Machine-learning estimates, not calculations

ML-estimated HSE06 run on monoclinic HfO2 (P21/c, no. 14), K interstitial neighboring Si at the O position (K_i–Si_O) (remark: shallow levels aren't counted) finished: transition level above valence band (+5/+3) = 2.46 eV
ML-predicted HSE06 run on 4H-SiC, missing Si atom neighboring I at the Si position (V_Si–I_Si) (remark: shallow levels aren't counted) finished: transition level above valence band (-2/-3) = 3.09 eV